Properties predicted by machine learning for real and hypothetical materials

Compound & Theory & Remark & Work of separation (WoS) [J/m^2] \\
\hline
film of hafnium tritelluride (10-1) on indium nitride (11-20) & ML-r2SCAN+rVV10 & this method failed a lab check & 0.92 \\
film of Mo5Ge3 (100) on rhombohedral alumina (11-23) & ML-r2SCAN+rVV10 & this method failed a lab check & 1.69 \\